Machine-learning estimates for materials that may not exist (not calculations):

crystal & space group & theory & atomic volume [Å³ per atom] \\
\hline
Nd$_{2}$PdS$_{4}$ & Cmce, orthorhombic & ML-HSE06 & 21.8 \\